Machine-learning estimates, not calculations

compound  system  functional  binding energy (positive if they attract) (between neutral defects) [eV]
zinc-blende GaP  complex of a Si_Ga substitution and a Li interstitial  ML-predicted HSE06  -0.18